Surrogate-model predictions

film of 1T'-MoTe2 (001) on PtTe2 (0001) / surrogate r²SCAN+rVV10 / W_sep: 0.3 J/m^2
film of GaP (110) on LaGaO3 (100) / surrogate r²SCAN+rVV10 / W_sep: 1.6 J/m^2
film of Pt2Si (101) on YGe (010) / surrogate r²SCAN+rVV10 / W_sep: 2.6 J/m^2
Fm-3m Ag(110) on P3121 BeF2(10-11) / surrogate r²SCAN+rVV10 (remark: this method failed a lab check: work of separation) / W_sep: 0.5 J/m^2
film of CoSi2 (110) on MnSe (100) / surrogate r²SCAN+rVV10 (remark: this method failed a lab check: work of separation) / W_sep: 1.3 J/m^2
film of InBi (102) on RuAl (100) / surrogate r²SCAN+rVV10 / W_sep: 3.4 J/m^2
film of YMg (100) on Os (0001) / surrogate r²SCAN+rVV10 / W_sep: 3.6 J/m^2
film of Ac (111) on TiSe (10-10) / surrogate r²SCAN+rVV10 / W_sep: 1.7 J/m^2
film of La2TiO5 (100) on Sb2Se3 (100) / surrogate r²SCAN+rVV10 / W_sep: 0.8 J/m^2
P63/mmc K3Bi(0001) on F-43m InAs(110) / surrogate r²SCAN+rVV10 / W_sep: 0.4 J/m^2
film of Ni2B (110) on InP (111)A / surrogate r²SCAN+rVV10 (remark: this method failed a lab check: work of separation) / W_sep: 2.9 J/m^2
film of NbGa3 (112) on LuIr2 (110) / surrogate r²SCAN+rVV10 / W_sep: 3.7 J/m^2
film of MgAu (110) on Pt (110) / surrogate r²SCAN+rVV10 / W_sep: 3.4 J/m^2
film of Ho (0001) on MgCu2 (111) / surrogate r²SCAN+rVV10 / W_sep: 3.2 J/m^2
film of NiSi (001) on NbB2 (0001) / surrogate r²SCAN+rVV10 / W_sep: 4.4 J/m^2
film of Ta2C (10-10) on Nb2B3 (010) / surrogate r²SCAN+rVV10 / W_sep: 5.5 J/m^2
film of PtSb (10-11) on InSe (0001) (P-6m2) / surrogate r²SCAN+rVV10 (remark: this method failed a lab check: work of separation) / W_sep: 0.5 J/m^2
film of PdGe (011) on TlBr (100) / surrogate r²SCAN+rVV10 (remark: this method failed a lab check: work of separation) / W_sep: 0.5 J/m^2
I4/mmm HfH2(101) on C2/m NbTe2(20-1) / surrogate r²SCAN+rVV10 / W_sep: 0.9 J/m^2
P6/mmm NbB2(10-11) on F-43m ErAuSn(110) / surrogate r²SCAN+rVV10 (remark: this method failed a lab check: work of separation) / W_sep: 2.3 J/m^2
film of Ir2Si (100) on Ba3SnO (110) / surrogate r²SCAN+rVV10 / W_sep: 2.2 J/m^2
ZrC (110) with an AgMg (110) overlayer / surrogate r²SCAN+rVV10 (remark: this method has passed no lab check, and failed one on pairs that react) / W_sep: 2.5 J/m^2
film of V6Si5 (110) on AlSb (110) / surrogate r²SCAN+rVV10 (remark: this method failed a lab check: work of separation) / W_sep: 1.7 J/m^2
film of ScSb (100) on Cd (0001) / surrogate r²SCAN+rVV10 / W_sep: 0.8 J/m^2
film of Co2AlSi2 (11-20) on LaRhO3 (001) / surrogate r²SCAN+rVV10 (remark: this method failed a lab check: work of separation) / W_sep: 2.7 J/m^2
Fd-3m HfMo2(111) on P-3m1 CaMg2Sb2(0001) / surrogate r²SCAN+rVV10 (remark: this method failed a lab check: work of separation) / W_sep: 2.4 J/m^2
film of ZrSi (010) on NiSi2 (110) / surrogate r²SCAN+rVV10 / W_sep: 2.4 J/m^2
film of Gd2Ti2O7 (110) on Cs2TeCl6 (110) / surrogate r²SCAN+rVV10 / W_sep: 0.5 J/m^2
Pnma NiSi(001) on Cmc21 Rb2Se3(110) / surrogate r²SCAN+rVV10 (remark: this method failed a lab check: work of separation) / W_sep: 0.7 J/m^2
film of TaB2 (10-11) on FeSe2 (101) / surrogate r²SCAN+rVV10 (remark: this method failed a lab check: work of separation) / W_sep: 1.2 J/m^2
film of trigonal La2O3 (0001) on CdO (100) / surrogate r²SCAN+rVV10 / W_sep: 1.1 J/m^2
LaScO3 (001) with a Cr (110) overlayer / surrogate r²SCAN+rVV10 (remark: this method failed a lab check: a work of adhesion's change between two substrates) / W_sep: 2.1 J/m^2